Properties predicted by machine learning for materials that may not exist (not calculations):

Nb3Ti2Li2KO13 [I4/mmm]; ML-r²SCAN + spin-orbit coupling; conduction spin splitting coefficient α 0.0000 eV Å
Tl2AlZrBO6 [R-3m]; ML-r²SCAN + spin-orbit coupling; conduction spin splitting coefficient α 0.0000 eV Å
SnLiH [P2_1/m]; ML-r²SCAN + spin-orbit coupling; conduction spin splitting coefficient α 0.0000 eV Å
Mg5Sb2F16 [Cm]; ML-r²SCAN + spin-orbit coupling; conduction spin splitting coefficient α 0.1430 eV Å
C14H28N12O10 [P-1]; ML-r²SCAN + spin-orbit coupling; conduction spin splitting coefficient α 0.0000 eV Å
Si15H11NO4S [P-1]; ML-r²SCAN + spin-orbit coupling; conduction spin splitting coefficient α 0.0000 eV Å
Al4BaO7 [Pnma]; ML-r²SCAN + spin-orbit coupling; conduction spin splitting coefficient α 0.0000 eV Å
Ni6TlLiRb4S9 [C222]; ML-r²SCAN + spin-orbit coupling; conduction spin splitting coefficient α 0.0974 eV Å
KTa2BMo2O13 [P-1]; ML-r²SCAN + spin-orbit coupling; conduction spin splitting coefficient α 0.0000 eV Å
AgLi4F5 [C2/m]; ML-r²SCAN + spin-orbit coupling; conduction spin splitting coefficient α 0.0000 eV Å
Ga4Y2Ba6O15 [P2/c]; ML-r²SCAN + spin-orbit coupling; conduction spin splitting coefficient α 0.0000 eV Å
C16H10N4O2 [P-1]; ML-r²SCAN + spin-orbit coupling; conduction spin splitting coefficient α 0.0000 eV Å
TaLaSr2I6O21 [P6_3mc]; ML-r²SCAN + spin-orbit coupling; conduction spin splitting coefficient α 0.1539 eV Å
ZrPb3Na2S6 [C2/m]; ML-r²SCAN + spin-orbit coupling; conduction spin splitting coefficient α 0.0000 eV Å
BiOS [I4/mmm]; ML-r²SCAN + spin-orbit coupling; conduction spin splitting coefficient α 0.0000 eV Å
Ca2PoSe2S [P-1]; ML-r²SCAN + spin-orbit coupling; conduction spin splitting coefficient α 0.0000 eV Å
BAl3O6 [R-3]; ML-r²SCAN + spin-orbit coupling; conduction spin splitting coefficient α 0.0000 eV Å
K3As5O9 [P31m]; ML-r²SCAN + spin-orbit coupling; conduction spin splitting coefficient α 0.0771 eV Å
RbIF6 [R-3]; ML-r²SCAN + spin-orbit coupling; conduction spin splitting coefficient α 0.0000 eV Å
TaNb2P3O15 [C2/c]; ML-r²SCAN + spin-orbit coupling; conduction spin splitting coefficient α 0.0000 eV Å
ZnCdSeS [Pna2_1]; ML-r²SCAN + spin-orbit coupling; conduction spin splitting coefficient α 0.0646 eV Å
TcKF8 [P4/nmm]; ML-r²SCAN + spin-orbit coupling; conduction spin splitting coefficient α 0.0000 eV Å
AsSbF10 [P-1]; ML-r²SCAN + spin-orbit coupling; conduction spin splitting coefficient α 0.0000 eV Å
PbTe2O6 [P2_1/c]; ML-r²SCAN + spin-orbit coupling; conduction spin splitting coefficient α 0.0000 eV Å
In2C2O7 [C2/m]; ML-r²SCAN + spin-orbit coupling; conduction spin splitting coefficient α 0.0000 eV Å
NaRbK3Cs3Cl8 [P-3]; ML-r²SCAN + spin-orbit coupling; conduction spin splitting coefficient α 0.0000 eV Å
GdAsO4 [P21/c]; ML-r²SCAN + spin-orbit coupling; conduction spin splitting coefficient α 0.0000 eV Å
Ca2RhAsO6 [P21/c]; ML-r²SCAN + spin-orbit coupling; conduction spin splitting coefficient α 0.0000 eV Å
LiHfCoSn [F-43m]; ML-r²SCAN + spin-orbit coupling; conduction spin splitting coefficient α 0.0683 eV Å
FrAuS2 [P4/mbm]; ML-r²SCAN + spin-orbit coupling; conduction spin splitting coefficient α 0.0000 eV Å
Sb10H14Br2ClN [P-1]; ML-r²SCAN + spin-orbit coupling; conduction spin splitting coefficient α 0.0000 eV Å
V3TaSc4O16 [Cc]; ML-r²SCAN + spin-orbit coupling; conduction spin splitting coefficient α 0.0621 eV Å